Estimated by a model fitted to DFT

formula & symmetry & system & functional & remark & result \\
\hline
B4 ZnO & - & Li_i-Mn_i pair & ML-predicted HSE06 & shallow levels aren't counted & thermodynamic charge transition level (+1/0) from the valence band 2.47 eV \\
Sc2O3 & Ia-3 & migration of interstitial Be, bixbyite, charge +2 & ML-HSE06 & - & migration barrier 1.9 eV \\
ferroelectric orthorhombic HfO2 & - & nearest-neighbor pair of yttrium replacing a hafnium atom and a Fe_Hf substitution & ML-predicted HSE06 & - & binding energy (positive if they attract) (Fe_Hf(+1) + Y_Hf(-1) → Fe_Hf–Y_Hf(0)) 0.33 eV \\
molybdenite (MoS2) & P63/mmc & vacancy of Mo next to interstitial Be & ML-HSE06 & - & binding energy associated with v_Mo(-2) + Be_i(+2) → v_Mo–Be_i(0) 2.85 eV \\
4H-SiC & - & magnesium in place of one carbon atom paired with a titanium atom occupying a silicon site & estimated HSE06 & - & complex binding energy for total charge 0 1.16 eV \\
ZnTe & F-43m & Cl at an interstitial site and substitutional Mo on the Zn site on neighbouring sites & surrogate HSE06 & - & equilibrium binding energy at the valence band's top -0.09 eV \\
CdTe & - & interstitial Au [+1], zinc-blende & estimated HSE06 & - & rate-limiting migration barrier 0.49 eV \\
α-Al2O3 & - & nearest-neighbour pair of C at a site normally held by Al and one Br atom in place of a host O atom & ML-predicted HSE06 & - & binding energy (positive if they attract) (Fermi level at the valence band's top) 0.18 eV \\
β-Ga2O3 & - & P_Ga-Zn_Ga pair & ML-predicted HSE06 & shallow levels aren't counted & CBM-referenced depth of ε(+2/+1) 3.79 eV \\
Hf0.5Zr0.5O2 in hafnia's polar orthorhombic form, with Hf and Zr in alternate (001) planes & - & +2 state of Re atom at an interstitial site & ML-estimated r2SCAN & - & long-range migration barrier 2.5 eV \\
α-quartz SiO2 & - & single P atom replacing Si with the Be-on-Si substitution as its nearest neighbour & estimated HSE06 & shallow levels aren't counted & position of the -1/-3 level above the VBM 7.64 eV \\
hcp Ti & - & Ti-site B with an adjacent Ti vacancy & ML-predicted r2SCAN & - & migration barrier 1.1 eV \\
CuAu-I ordered InGaAs2 & - & Ca substituting for In adjacent to Mg at a site normally held by In, an ordered alloy & estimated HSE06 & shallow levels aren't counted & transition level above valence band (0/-1) 0.03 eV \\
bixbyite In2O3 & Ia-3 & substitutional gallium on the indium sublattice next to a manganese interstitial & ML-HSE06 & - & neutral binding energy 0.35 eV \\
bixbyite Y2O3 & - & one O atom in an interstitial position in the first coordination shell of a single Ga atom replacing Y & estimated HSE06 & - & binding energy (positive if they attract) (Fermi level at the conduction band's bottom) -0.99 eV \\
A-type La2O3 & - & Al on La's site next to Mn on La's site & ML-HSE06 & - & binding energy of the complex formed via Al_La(+1) + Mn_La(+2) → Al_La–Mn_La(+3) 0.2 eV \\
InGaZnO4 & P2/m & nearest-neighbor pair of an extra, interstitial Co atom and W on the In site, an ordered alloy & ML-predicted HSE06 & - & binding energy, neutral complex from neutral partners -0.06 eV \\
GaSb & - & W_Ga with a neighbouring V_Ga [-2], zinc-blende & surrogate r2SCAN & - & migration barrier 1.93 eV \\
hafnon, HfSiO4 & - & complex of Mg on the Hf site and Sn in place of one Si atom & estimated HSE06 & - & energy released by the reaction Mg_Hf(-2) + Sn_Si(0) → Mg_Hf–Sn_Si(-2) 0.21 eV \\
SiGe, ordered as zinc blende (the real alloy is random) & - & B on Si's site next to Se on Si's site & ML-estimated HSE06 & shallow levels aren't counted & position of the +1/0 level above the VBM 0.7 eV \\
silicon & - & first-neighbour pair formed by C occupying one Si site and P on the Si sublattice & ML-HSE06 & - & pair binding energy (C_Si(0) + P_Si(+1) + 2 e⁻ → C_Si–P_Si(-1)) 0.17 eV \\
hexagonal GaN & - & nearest-neighbor pair of a Cl atom at an interstitial site and a Zn atom occupying a Ga site & surrogate HSE06 & - & binding energy (positive if they attract) (Fermi level at mid-gap) 1.09 eV \\
rhombohedral LaAlO3 & - & nearest-neighbour configuration of one Nb atom in place of a host La atom and the K_i defect & estimated HSE06 & shallow levels aren't counted & (+3/+2) level measured from the valence band maximum 2.97 eV \\
WSe2 & P63/mmc & H migration by the interstitial mechanism, bulk 2H, charge -1 & ML-predicted r2SCAN & - & migration energy 0.87 eV \\